Predictions of a model fitted to DFT for real and hypothetical materials.

compound	theory	remark	static dielectric constant
In0.63Y0.31Zn0.06O1.47 glass	ML-DFT-r2SCAN	a learned potential made the glass	16.8
Al0.84Ga0.16O1.5 glass	ML-DFT-r2SCAN	a learned potential made the glass	9.0
Al0.6Ga0.23Hf0.17O1.585 glass	ML-DFT-r2SCAN	a learned potential made the glass	11.0
phosphorus boron tantalum oxynitride glass (B/(P+B+Ta) = 0.23, Ta/(P+B+Ta) = 0.18, N/(N+O) = 0.7)	ML-DFT-r2SCAN	a learned potential made the glass	10.0
amorphous In31Ge9Se56Te4	ML-DFT-r2SCAN	a learned potential made the glass	17.2
Ge0.44Te0.48Se0.08 glass	ML-DFT-r2SCAN	a learned potential made the glass	28.9
amorphous Al69Nb31 oxide	ML-DFT-r2SCAN	a learned potential made the glass	12.8
In0.73Si0.27O1.635 glass	ML-DFT-r2SCAN	a learned potential made the glass	12.6
silicon zirconium boron oxynitride glass (Zr/(Si+Zr+B) = 0.35, B/(Si+Zr+B) = 0.17, N/(N+O) = 0.57)	ML-DFT-r2SCAN	a learned potential made the glass	13.1
Ge0.54Si0.08P0.11S0.27 glass	ML-DFT-r2SCAN	a learned potential made the glass	18.9
amorphous B56P35Y9 oxide	ML-DFT-r2SCAN	a learned potential made the glass	4.95
silicon boron aluminum oxynitride glass (B/(Si+B+Al) = 0.28, Al/(Si+B+Al) = 0.23, N/(N+O) = 0.09)	ML-DFT-r2SCAN	a learned potential made the glass	4.61
Al0.55Y0.45O1.5 glass	ML-DFT-r2SCAN	a learned potential made the glass	13.1
amorphous Si49Mo27Ta24 oxide	ML-DFT-r2SCAN	a learned potential made the glass	8.1
silicon lithium oxynitride glass (Li/(Si+Li) = 0.37, N/(N+O) = 0.1)	ML-DFT-r2SCAN	a learned potential made the glass	5.90
Al0.47Zr0.4Pb0.13O1.635 glass	ML-DFT-r2SCAN	a learned potential made the glass	16.2
Hf0.33Ge0.67 glass (mass density 2.382 g cm⁻³)	ML-DFT-r2SCAN	a learned potential made the glass	20.3
In0.54Ga0.28Zn0.18O1.41 glass	ML-DFT-r2SCAN	a learned potential made the glass	14.5
Mg0.62W0.25P0.13O1.695 glass	ML-DFT-r2SCAN	a learned potential made the glass	9.6
Ge–Sb glass (60 at.% Ge and 40 at.% Sb)	ML-DFT-r2SCAN	a learned potential made the glass	28.6
B0.71Ba0.29O1.355 glass	ML-DFT-r2SCAN	a learned potential made the glass	8.1
Zn0.54Ga0.23In0.18Al0.05O1.23 glass	ML-DFT-r2SCAN	a learned potential made the glass	12.8
Al0.56Sc0.36B0.08O1.5 glass	ML-DFT-r2SCAN	a learned potential made the glass	11.8
amorphous Ga49Zn37In8Fe6 oxide	ML-DFT-r2SCAN	a learned potential made the glass	12.5
Si0.48Al0.4Zr0.12O1.8 glass	ML-DFT-r2SCAN	a learned potential made the glass	6.65
In0.37Te0.63 glass	ML-DFT-r2SCAN	a learned potential made the glass	21.6
Mg0.52Ba0.42La0.06O1.03 glass	ML-DFT-r2SCAN	a learned potential made the glass	15.0
Ti0.63Ta0.37O2.185 glass	ML-DFT-r2SCAN	a learned potential made the glass	25.6
Ge0.12Sb0.32Se0.39S0.17 glass	ML-DFT-r2SCAN	a learned potential made the glass	19.3
Mg0.21Se0.79 glass	ML-DFT-r2SCAN	a learned potential made the glass	10.2
amorphous Si46P31Ta23 oxide	ML-DFT-r2SCAN	a learned potential made the glass	6.36
amorphous Ge33W24Ga24Hf19	ML-DFT-r2SCAN	a learned potential made the glass	18.7